crystal  space group  system  theory  remark  result
orthorhombic GeH6HgRb2  No. 65  -  ML-r2SCAN+U  -  estimated electronic band gap 2.08 eV
glassy Si37Se63  -  -  ML-hybrid DFT (HSE06)  a learned potential made the glass  estimated band gap E_g excluding band-tail states 2.95 eV
Zn(0001)/C(0001) (graphite structure) interface  -  -  ML-r2SCAN+rVV10  this method failed a lab check  reversible work per unit area to separate the interface into two free surfaces 0.40 J m-2
film of wurtzite-kesterite Ag2ZnSiS4(010) on hexagonal ZnO(0001)A  -  -  ML-r2SCAN+rVV10 with HSE06 band edges  -  valence-band edge of Ag2ZnSiS4 above that of ZnO 1.18 eV
trigonal GaITe(11-20)  No. 156  -  ML-DFT (r2SCAN)  -  surface formation energy 0.22 J m-2
Hf2Th3Zr5Nb3Sb5  Pc  -  ML-DFT (r2SCAN)  -  unscreened plasma frequency 2.50 eV
Fm-3m NaBr(100) on Immm LiC(101)  -  -  ML-r2SCAN+rVV10 with HSE06 band edges  -  valence-band edge of NaBr above that of LiC -0.19 eV
triclinic potassium zirconium neptunium oxide K5ZrNpO12  No. 1  -  ML-DFT (r2SCAN)  -  elastic shear modulus 16.4 GPa
CuMnSc4  F-43m  -  ML-DFT (r2SCAN)  -  formation energy -0.05 eV/atom
rhombohedral rubidium magnesium copper bromide Rb8MgCuBr12  No. 167  -  ML-r2SCAN+rVV10  without LO-TO splitting  highest Γ-point phonon frequency 227 cm-1
metallic silver  -  dilute limit of Cu doping  ML-DFT (r2SCAN)  -  heat of solution ΔH_sol from the pure element 0.42 eV
orthorhombic C3Ca10In4N9  No. 55  -  ML-r2SCAN+rVV10, quasi-harmonic to first order  -  mean linear thermal expansion coefficient at 300 K from r2SCAN 11.9 10⁻⁶/K
tetragonal C4InN8Y3Zr8  No. 83  neutral Y vacancy defect (Vac(Y)), Y-rich  ML-DFT (r2SCAN)  -  formation energy 4.50 eV
glassy Si0.64Zr0.23Ta0.13O0.528N1.025  -  -  ML-DFT (r2SCAN)  a learned potential made the glass  dielectric constant κ (static) 13.4
cubic strontium barium oxide Sr7Ba25O32(110)  No. 221  -  ML-DFT (r2SCAN)  -  surface formation energy 0.58 J m-2
glassy Ga26S74  -  -  ML-r2SCAN+D3  a learned potential made the glass  formation energy per atom -0.33 eV/atom